Cmcm CrB(010) on P63mc CuI(10-10) was studied in ML-r2SCAN+rVV10 (remark: this method failed a lab check), where its work of separation equals 1.64 J/m². A (001)-oriented surface of CuFeIn₂ (P4/mmm) was studied in ML-r²SCAN, where its work function equals 4.25 eV. Within ML-r2SCAN with HSE06 band edges, an O atom occupying a N lattice site in MgB₉N (R3̄m) (remark: further charges may be stable) is found to have a transition level above valence band (+1/0) of 2.37 eV. A (101)-oriented surface of titania (I4₁/amd) was studied in ML-r²SCAN, where its surface energy equals 0.78 J/m². A Nb antisite on the Ca site in Ca₄Nb₂O₉ (P6₃/m) was studied in ML-r2SCAN with HSE06 band edges (remark: further charges may be stable), where its transition level above valence band (+1/0) equals 4.24 eV. Within ML-r2SCAN+rVV10, Rb₂NpBr₅H (I4mm) is found to have a formation energy of -1.71 eV per atom. Within ML-r²SCAN, Cr₄Ru₃Cu (P4/mmm) is found to have a bulk modulus of 179 GPa. Zn3FeCo2Ru6 (Pbcm) was studied in ML-r²SCAN, where its predicted band gap equals 0.00 eV. KAlV₃O₆F₇ (P1̄) was studied in ML-r2SCAN+rVV10, where its formation energy equals -3.00 eV per atom. Within ML-r²SCAN, non-crystalline tungsten-zirconium-hafnium-titanium (53 at.% W, 39 at.% Zr, 5 at.% Hf and 3 at.% Ti) (remark: a learned potential made the glass; the modulus is about 15% above a fully relaxed glass's) is found to have a Young's modulus of 114 GPa. Within ML-r2SCAN+rVV10, Fe (110)/HfS₂ monolayer is found to have a unrelaxed work of separation of 1.65 J/m². A Tb atom occupying a Mg lattice site in MgRh₂Se₄ (Fd3̄m) was studied in ML-HSE (remark: further charges may be stable; 4f levels left out), where its transition level above valence band (+1/0) equals 1.50 eV. Within ML-r²SCAN, non-crystalline tungsten-nickel-tantalum-zirconium (41 at.% W, 25 at.% Ni, 24 at.% Ta and 10 at.% Zr) (remark: a learned potential made the glass; the modulus is about 15% above a fully relaxed glass's) is found to have a Young's modulus of 157 GPa. Within ML-HSE06+SOC, the junction between AlₓGa₁₋ₓAs (x = 0.25) and In₀.₃₁₂₅Al₀.₆₈₇₅As₀.₁₂₅P₀.₈₇₅, pseudomorphic on ZnTe(001) (remark: this method failed a lab check) is found to have an electron barrier from the first layer into the second of 0.23 eV. Within ML-r²SCAN, Ni₃Zr in contact with HfO₂, interfacial oxygen 7 nm⁻² (remark: a learned potential made the glass) is found to have a unrelaxed work of separation of 3.51 J/m². Within ML-r²SCAN, AlGe₃N₅ (P6₃mc) is found to have a formation energy of -0.35 eV per atom. Ge16Pd7WO32 (C2/c) was studied in ML-r²SCAN, where its mean lattice thermal conductivity with one isotope of each element at 300 K by the Boltzmann equation in r2SCAN equals 4.5 W/(m K). Within ML-r²SCAN, Sr₆Sb₂O₁₁ (P1) is found to have a mean linear thermal expansion at 300 K of 9.8 ppm/K. the junction between CaSnO₃ and PbSnO₃, pseudomorphic on PrScO₃(001) was studied in an ML model of a dielectric-dependent hybrid+SOC (remark: this method failed a lab check), where its electron barrier from the first layer into the second equals -0.29 eV. the Bi₄Ge₃O₁₂ (100) (I4̄3d)/SrO (100) (Fm3̄m) heterojunction, fit 2 was studied in ML-r2SCAN+rVV10 with HSE06 band edges, where its valence offset (film less substrate) equals -0.86 eV. Ag (110)/ZrS₃ monolayer was studied in ML-r2SCAN+rVV10, where its unrelaxed work of separation equals 0.76 J/m². The (103) surface of K12La5BiCuTa5Te24 (F222) was studied in ML-r2SCAN+rVV10, where its surface energy equals 0.39 J/m². Within ML-HSE, a N atom occupying an O lattice site in La₂MoO₆ (I4₁/acd) (remark: further charges may be stable) is found to have a transition level above valence band (+1/0) of 1.22 eV. Within ML-r2SCAN+rVV10 with HSE06 band edges, the LaGaO₃ (001) (Pnma)/CuAlS₂ (110) (I4̄2d) heterojunction is found to have a valence offset (film less substrate) of -2.62 eV. Within ML-r²SCAN, HfCu₄P₃ (P4/mmm) is found to have a plasma frequency of 3.85 eV. Within ML-DD-r2SCANH, Ti4Ta2O13 (C2/m) is found to have a predicted band gap of 3.99 eV. An O monovacancy in Gd₇LuO₁₂ (I2₁2₁2₁) was studied in ML-HSE (remark: further charges may be stable), where its transition level above valence band (0/-1) equals 5.10 eV. Within ML-r²SCAN, Rb₄Na₂Ge₆Pb₆O₂₁ (P2₁/c) is found to have a bulk modulus of 35.0 GPa. HfMg₁₅Si₅Ni (P1) was studied in ML-HSE, where its predicted band gap equals 0.00 eV. the junction between β-(InₓGa₁₋ₓ)₂O₃ (x = 0.125) and β-(AlₓGa₁₋ₓ)₂O₃ (x = 0.375), pseudomorphic on β-AlIn₀.₂₅Ga₀.₇₅O₃(010) was studied in an ML model of a dielectric-dependent hybrid+SOC (remark: this method failed a lab check), where its electron barrier from the first layer into the second equals 1.05 eV. Y₄ScN₅ (I4/m) was studied in ML-r²SCAN, where its formation energy equals -1.97 eV per atom. Ru₇Nb₉O₃₂ (Fmm2) was studied in ML-r2SCAN+U, where its predicted band gap equals 0.00 eV.